Rough figures, taken from calculations and perturbed at random

alpha-tin monoxide (space group P4/nmm), Sn monovacancy adjacent to Sn-site In
functional: approximate HSE06
binding energy (positive if they attract) (between neutral defects): 0 eV

monoclinic zirconium dioxide (space group P21/c), H at an interstitial site adjacent to Zr-site Nb
functional: approximate HSE06
transition level above valence band (+2/+1): 4 eV